Predictions of a model fitted to DFT for known or invented materials:

Cr1 Nd3 O18 Si6 [P312, No. 149] was studied in ML-r²SCAN, where its enthalpy of formation equals -3.21 eV per atom.